Surrogate-model predictions

| Compound | Case | Theory | Result |
|---|---|---|---|
| sapphire (Al2O3) | Ag_Al-Fe_i complex | ML-estimated HSE06 | reaction energy gain for Ag_Al(-2) + Fe_i(+1) → Ag_Al–Fe_i(-1) 1.34 eV |
| polar orthorhombic HfO2 | nearest-neighbor pair of a K interstitial and a Re_Hf substitution | ML-estimated HSE06 | binding energy (positive if they attract) (Fermi level at the conduction band's bottom) 0.99 eV |
| baddeleyite (ZrO2) | N_O-Sb_Zr pair | surrogate HSE06 | binding energy (positive if they attract) (N_O(+5) + Sb_Zr(+1) → N_O–Sb_Zr(+6)) -0.67 eV |